Machine-learning estimates, not calculations

| crystal | symmetry | case | method | result |
|---|---|---|---|---|
| cubic GaP | - | As_Ga-Mg_Ga pair | estimated HSE | binding energy for As_Ga¹⁺ + Mg_Ga¹⁻ → (As_Ga–Mg_Ga)⁰ (> 0 is attractive) 0.45 eV |
| cassiterite (SnO2) | - | Ti_Sn-V_O pair | ML-predicted HSE | binding energy for EF = Ev + Eg/2 (> 0 is attractive) 0.5 eV |
| beta-Ga2O3 | - | Al_Ga-F_i pair | surrogate HSE | binding energy for Al_Ga⁰ + F_i¹⁺ → (Al_Ga–F_i)¹⁺ (> 0 is attractive) 0.13 eV |
| diamond cubic Si | Fd-3m, no. 227 | Ge_Si-P_Si pair | ML-HSE | binding energy for p-type limit, EF = Ev (> 0 is attractive) -0.01 eV |